Estimated by a model fitted to DFT

crystal	theory	remark	result
I-42m Cu2CdSnTe4(101) on I41/amd ScVO4(100)	ML-estimated r²SCAN+rVV10	-	work of separation (WoS) 0.3 J/m^2
LuPd(100) (Pm-3m)/NbTe<sub>2</sub>(10-1) (C2/m) interface	ML-estimated r²SCAN+rVV10	-	work of separation (WoS) 1.9 J/m^2
R-3c Ti2O3(01-12) on Fm-3m LaMg3(110)	ML-estimated r²SCAN+rVV10	-	work of separation (WoS) 1.7 J/m^2
Cu(100) (Fm-3m)/YNiSb(110) (F-43m) interface	ML-estimated r²SCAN+rVV10	this method failed a lab check: work of separation	work of separation (WoS) 2.4 J/m^2
Fe(110) on PtCoO2(01−12) (delafossite structure)	ML-estimated r²SCAN+rVV10	this method has passed no lab check, and failed one on pairs that react	interfacial cleavage energy 3.4 J/m^2
NbC(001) (rock salt type)–Al(111) interface	ML-estimated r²SCAN+rVV10	this method has passed no lab check, and failed one on pairs that react	interfacial cleavage energy 1.8 J/m^2
SnS(100) (Pnma)/SrMg<sub>2</sub>N<sub>2</sub>(10-11) (P-3m1) interface	ML-estimated r²SCAN+rVV10	-	work of separation (WoS) 0.5 J/m^2
Ag(110) (Fm-3m)/CoSi<sub>2</sub>(111) (Fm-3m) interface	ML-estimated r²SCAN+rVV10	-	work of separation (WoS) 2 J/m^2
Ni<sub>3</sub>Sn<sub>4</sub>(100) (C2/m)/Ti<sub>3</sub>B<sub>4</sub>(001) (Immm) interface	ML-estimated r²SCAN+rVV10	-	work of separation (WoS) 3.7 J/m^2
ZnPdF<sub>6</sub>(0001) (R-3)/NaNO<sub>3</sub>(0001) (R-3c) interface	ML-estimated r²SCAN+rVV10	-	work of separation (WoS) 0.5 J/m^2
Si(111) (Fd-3m)/RbLaO<sub>2</sub>(0001) (R-3m) interface	ML-estimated r²SCAN+rVV10	-	work of separation (WoS) 0.5 J/m^2
SrSn<sub>2</sub>As<sub>2</sub>(0001) (R-3m)/Ba<sub>2</sub>ZrS<sub>4</sub>(001) (I4/mmm) interface	ML-estimated r²SCAN+rVV10	this method failed a lab check: work of separation	work of separation (WoS) 0.4 J/m^2